Estimated by a model fitted to DFT

With estimated HSE06, we obtain for Lu on Hf's site next to Sn on Hf's site in monoclinic HfO2 in P21/c (remark: shallow levels aren't counted) a -1/-3 level, VBM-referenced of 4.73 eV. Calculations on the Fe_Zn-Se_O complex in wurtzite ZnO with ML-HSE06 yield a binding energy for E_F pinned at mid-gap of 0.27 eV. Calculations on Sc on the C site paired with a C vacancy with charge +1 in 3C-SiC with ML-predicted r2SCAN yield a kinetic barrier to long-range diffusion of 6.1 eV. With surrogate HSE06, we obtain for the W_Ga substitutional defect in the first coordination shell of the C-on-N substitution in hexagonal GaN a fixed-charge binding energy for C_N(-1) + W_Ga(+2) → C_N–W_Ga(+1) of 1.69 eV. With estimated HSE06, we obtain for In on Cu's site next to interstitial F in Cu2O in Pn-3m a stabilization energy of the pair in In_Cu(+1) + F_i(-1) → In_Cu–F_i(0) of 0.8 eV. Calculations on mobile interstitial Pt in charge state +2 in BN in P63/mmc (hexagonal) with ML-estimated r2SCAN yield an energy barrier for diffusion (excluding formation) of 0.59 eV. Calculations on the +2 state of diffusing Re interstitials in HfZrO4 in Pc (ordered ferroelectric) with ML-HSE06 yield a kinetic barrier to long-range diffusion of 2.59 eV. With ML-predicted HSE06, we obtain for the C_i-Na_i complex in diamond cubic Si in Fd-3m a binding energy of the complex formed via C_i(0) + Na_i(+1) → C_i–Na_i(+1) of 0.64 eV.